Machine-learning estimates, not calculations

crystal & symmetry & system & theory & remark & result \\
\hline
α-Al2O3 & - & Cl on O's site next to Si on O's site & ML-estimated HSE06 & shallow levels aren't counted & ε(+1/0) − E_V 3.95 eV \\
baddeleyite-type HfO2 & - & complex of an extra F atom between lattice sites and As at a site normally held by Hf at nearest-neighbour separation & ML-predicted HSE06 & - & charge-conserving binding energy for As_Hf(-1) + F_i(-1) → As_Hf–F_i(-2) 0.17 eV \\
4H-SiC & - & Mg on interstitial sites with charge +2 & ML-predicted r2SCAN & - & migration energy 2.46 eV \\
α-quartz SiO2 & - & nearest-neighbor pair of an extra, interstitial Li atom and a F_O substitution & ML-estimated HSE06 & - & complex binding energy for total charge -2 -0.03 eV \\
silicon & - & nearest-neighbor pair of a hydrogen atom at an interstitial site and a Se_Si substitution & ML-estimated HSE06 & shallow levels aren't counted & transition level for +1/0 relative to the VBM 1.04 eV \\
wurtzite AlN & P63mc & complex of a Mg atom occupying an Al site and interstitial Cl & ML-HSE06 & - & binding energy of the +1 complex 0.78 eV \\
crystalline InGaZnO4, with Ga and Zn ordered in rows & - & nearest-neighbor pair of zinc in place of one gallium atom and a lanthanum atom occupying an indium site & estimated HSE06 & - & complex binding energy with E_F at the conduction band's bottom 0.03 eV \\
baddeleyite (ZrO2) & - & In_Zr-Zn_Zr pair & ML-HSE06 & shallow levels aren't counted & transition level above valence band (0/-1) 0.94 eV \\